ML estimates for materials that may not exist:

Formula & Space group & System & Functional & Remark & Result \\
\hline
PrHg(110)/LiF(100) stack & - & - & ML-r2SCAN+rVV10 with HSE06 band edges & this method failed a lab check; 4f levels left out & n-type barrier height 4.35 eV \\
Mg(0001)/Ag2CdGeSe4(001) (I-42m) stack & - & - & ML-r2SCAN+rVV10 with HSE06 band edges & this method failed a lab check & n-type barrier height -0.05 eV \\
amorphous strontium silicon lanthanum oxynitride (Si/(Sr+Si+La) = 0.27, La/(Sr+Si+La) = 0.19, N/(N+O) = 0.4) & - & - & ML-DFT (r2SCAN) & a learned potential made the glass & estimated E_g (with band tails) 2.15 eV \\
Li2PaS2Te & C2/m & - & ML-DFT (r2SCAN) & - & bulk modulus B 36.7 GPa \\
Gd2TiMo4C2 & Imm2 & neutral Gd vacancy, Gd-rich & ML-DFT (r2SCAN) & - & formation enthalpy 3.57 eV \\
AlCu2FeO4 (001) surface & P2/c & - & ML-DFT (r2SCAN) & - & ionization energy 4.86 eV \\
Pd(001) on SiC(110) (zinc blende structure) & - & - & ML-r2SCAN+rVV10 with HSE06 band edges & - & n-type barrier height 0.94 eV \\
crystalline BaRu/a-ZrO2, interfacial oxygen 7 nm⁻² & - & - & ML-DFT (r2SCAN) & a learned potential made the glass & unrelaxed work of separation 2.80 J m⁻² \\
MoZr5 (31-3) surface & C2/m & - & ML-DFT (r2SCAN) & - & workfunction 3.97 eV \\
Fe5MnSi4 & P4/m & Fe–Mn antisite pair, charge: 0 & ML-DFT (r2SCAN) & - & energy cost of swapping two nearby atoms 0.04 eV \\
Ga3Pt2Zn & P-42m & - & ML-DFT (r2SCAN) & - & E_f -0.53 eV atom⁻¹ \\
MgAg/In2AsP(001) metal-semiconductor junction & - & - & ML-r2SCAN with HSE06 band edges & this method failed a lab check & n-type barrier height -0.20 eV \\
Ge3Ru2 & Pbcn & Sb on the Ge site, optimal growth conditions for forming the defect & ML-r2SCAN with HSE06 band edges & further charges may be stable & formation energy with the Fermi level at midgap 0.71 eV \\
Cu2MgO3 & Cmmm & - & ML-r2SCAN+U & - & bulk modulus B 146 GPa \\
Bi16W11Os5 & Im-3m & (110) surface & ML-DFT (r2SCAN) & - & surface energy σ 0.52 J m⁻² \\
LiPtSe & F-43m & - & ML-hybrid DFT (HSE06) & - & E_f -0.62 eV atom⁻¹ \\
Sm2Tm4Ta6Fe3Ge13 & Pmmn & - & ML-DFT (r2SCAN) & - & bare plasma frequency ω_pl 1.85 eV \\
InAlP (In content 75%)/AlAs heterojunction, coherently strained to (110)-oriented Ge & - & - & ML-HSE06 with spin–orbit coupling & this method failed a lab check & valence-band offset (first layer minus the second layer) 0.07 eV \\
P42/mnm NiF2(100) on P-4m2 CdZnTe2(100) [zincblende (110)] & - & - & ML-r2SCAN+rVV10 & this method failed a lab check & work of separation W_sep 0.57 J m⁻² \\
CeFe2Ge2 (103) surface & I4/mmm & - & ML-DFT (r2SCAN) & - & surface energy σ 1.12 J m⁻² \\
Ru3Ti on amorphous HfSiO4 & - & - & ML-DFT (r2SCAN) & a learned potential made the glass; this method failed a lab check & gate electrode EWF 4.40 eV \\
Sb & R-3m & dilute Ru impurity & ML-r2SCAN+rVV10 & - & solution energy E_sol (elemental solute reference) 1.32 eV \\
FrIO6Pd (0001) surface & P312 & from the bulk band edges & ML-hybrid DFT (HSE06) & - & ionization energy 5.32 eV \\
Cu4MgTh & F-43m & - & ML-DFT (r2SCAN) & - & estimated E_g 0.00 eV \\
Al3B4O12Y & R32 & interstitial P atom, optimal growth conditions for forming the defect & ML-r2SCAN with HSE06 band edges & further charges may be stable & formation energy with the Fermi level at midgap 6.52 eV \\
SrTiO3(100)/La2SiO5(100) stack & - & - & ML-r2SCAN+rVV10 & this method failed a lab check & work of separation W_sep 1.54 J m⁻² \\
a-Ge0.35As0.22Te0.35Se0.08 & - & - & ML-r2SCAN+rVV10 & a learned potential made the glass & tensile modulus 27.3 GPa \\
Ba4CaP2V4F28 & C2 & - & ML-hybrid DFT (HSE06) & - & estimated E_g 3.27 eV \\
CCa2Co & I4/mcm & - & ML-DFT (r2SCAN) & - & resistivity ρ at 300 K 18.2 μΩ cm \\
P & Cmce & dilute Si impurity & ML-r2SCAN+rVV10 & - & solution energy E_sol (elemental solute reference) 0.72 eV \\
F6MgSn & R-3 & Se on the F site & ML-r2SCAN with HSE06 band edges & further charges may be stable & (0/−) defect level above the top of the valence band 5.79 eV \\
amorphous SiO2/HfO2 gate stack with 50% Ag–50% La oxide dipole layer & - & - & ML-DFT (r2SCAN) & a learned potential made the glass; this method failed a lab check; the HfO2 is largely crystalline & shift in threshold voltage -0.872 V \\